Estimated by a model fitted to DFT

ML-estimated r²SCAN+rVV10 gives a film of Pm-3m TmAu(110) on I4/mmm Y<sub>2</sub>BiO<sub>2</sub>(001) a work of separation per unit area of 2.04 J m⁻².
ML-estimated r²SCAN+rVV10 predicts that P4/nmm TmOI(001) on P63/mmc WS2(0001) has a work of separation per unit area of 0.25 J m⁻².
ML-estimated r²SCAN+rVV10 gives a film of P6<sub>3</sub>/mmc Co(10-11) on Cmcm InVO<sub>4</sub>(010) (remark: this method failed a lab check: work of separation) a work of separation per unit area of 1.74 J m⁻².
ML-estimated r²SCAN+rVV10 gives a film of P2<sub>1</sub>/c MoO<sub>2</sub>(10-1) on Pm-3n Cr<sub>3</sub>Si(111) a work of separation per unit area of 3.12 J m⁻².
ML-estimated r²SCAN+rVV10 predicts that Fd-3m ZnCr2O4(110) on I23 Bi12GeO20(110) has a work of separation per unit area of 1.14 J m⁻².
ML-estimated r²SCAN+rVV10 predicts that a Sc(0001)/C49-structured TiSi<sub>2</sub>(010) stack (remark: this method has passed no lab check, and failed one on pairs that react) has an interface separation energy of 3.29 J m⁻².
ML-estimated r²SCAN+rVV10 predicts that I-42d CdSiAs2(101) on Fd-3m Si(100) has a work of separation per unit area of 1.04 J m⁻².
ML-estimated r²SCAN+rVV10 predicts that a film of I-42d AgInS<sub>2</sub>(101) on P6<sub>3</sub>/mmc WSe<sub>2</sub>(0001) has a work of separation per unit area of 0.3 J m⁻².
ML-estimated r²SCAN+rVV10 gives P63/mmc Ti2AlC(0001) on P21/c La2Si2O7(001) (remark: this method failed a lab check: work of separation) a work of separation per unit area of 1.91 J m⁻².
ML-estimated r²SCAN+rVV10 gives a film of P6<sub>3</sub>/m Sr<sub>3</sub>GaN<sub>3</sub>(0001) on Pnma PbCl<sub>2</sub>(001) a work of separation per unit area of 1.01 J m⁻².
ML-estimated r²SCAN+rVV10 gives a Hf(0001)/C-terminated W<sub>2</sub>C(110) stack (remark: this method has passed no lab check, and failed one on pairs that react) an interface separation energy of 4.79 J m⁻².
ML-estimated r²SCAN+rVV10 predicts that a film of P-62m Pd<sub>2</sub>Ge(10-10) on Fm-3m Mg<sub>2</sub>Sn(110) (remark: this method failed a lab check: work of separation) has a work of separation per unit area of 2.1 J m⁻².